- Sr2NiZn (Amm2): ML-r²SCAN ε2^inter(3 eV) 6.39